Machine-learning estimates, not calculations

Calculations on Be on Si's site next to F on Si's site in 4H-SiC with ML-estimated HSE06 (remark: shallow levels aren't counted) yield a transition level above valence band (0/-1) of 1.47 eV.

Calculations on Fe on Hf's site next to interstitial Li in HfO2 (space group Pca21) with estimated HSE06 (remark: shallow levels aren't counted) yield a E(0/-1) − E_VBM of 3.02 eV.